Neural-network predictions for possibly hypothetical materials (not simulated directly).

We ran ML-DD-RSH-CAM on N on the S site (N_S) in InS4Sb (Imma) (remark: further charges may be stable) and found that its transition level above valence band (+1/0) is 0.95 eV.
We ran ML-HSE06 on N on the O site (N_O) in beta-bismuth oxide (remark: further charges may be stable) and found that its transition level above valence band (+1/0) is 0.86 eV.
When Zr on Y's site in Y2(CN2)3 (R-3c) is calculated with ML-HSE06 (remark: further charges may be stable), the transition level above valence band (+1/0) is 3.94 eV.
We ran ML-HSE06 on F on the O site (F_O) in O48Si15Ti8Zr (P1) (remark: further charges may be stable) and found that its transition level above valence band (+1/0) is 3.76 eV.